Neural-network predictions for materials that may not exist:

1. tetragonal CoTiSbO6 (110) surface in P4_2nm: ML-DFT-r2SCAN ionization energy 7.3 eV
2. SmGa3O4 in Pmn21, (010) surface: ML-r²SCAN+rVV10 (remark: 4f levels left out) ionization energy 5.5 eV
3. monoclinic Sr3Se2Te (010) surface in Cc: ML-r²SCAN+rVV10 ionization energy 4.7 eV
4. hexagonal K3AlO3 (0001) surface in P6_3/m: ML-DFT-r2SCAN ionization energy 3.8 eV
5. orthorhombic RbI7 (131) surface in Cmcm: ML-r²SCAN+rVV10 ionization energy 6.0 eV
6. Mg3(AsO4)2 in C2/c, (20-1) surface: ML-DFT-r2SCAN ionization energy 7.8 eV
7. orthorhombic Ag2GeS2Se (100) surface in Cmc2_1: ML-r²SCAN+rVV10 ionization energy 5.8 eV
8. monoclinic Ge2SnP3 (20-1) surface in C2/m: ML-r²SCAN+rVV10 ionization energy 5.3 eV
9. orthorhombic molybdenum(VI) oxide (011) surface in P2_12_12_1: ML-DFT-r2SCAN ionization energy 8.4 eV
10. tetragonal Zr2Ge2NbN7 (101) surface in P-42_1m: ML-DFT-r2SCAN ionization energy 5.4 eV
11. KAu2Sc2InO6 in C2/m, (113) surface: ML-DFT-r2SCAN ionization energy 4.7 eV
12. rhombohedral NaLuTe2 (0001) surface in R-3m: ML-r²SCAN+rVV10 ionization energy 3.0 eV
13. hexagonal beryllium selenide (10-10) surface in P6_3mc: ML-DFT-r2SCAN ionization energy 6.2 eV
14. orthorhombic V2MoO8 (001) surface in Pmmn: ML-r²SCAN+rVV10 ionization energy 8.5 eV
15. orthorhombic AgWO4 (001) surface in Imma: ML-r²SCAN+U+rVV10 ionization energy 7.5 eV
16. Cs6OBr4 in R-3c, (11-20) surface: ML-r²SCAN+rVV10 ionization energy 3.4 eV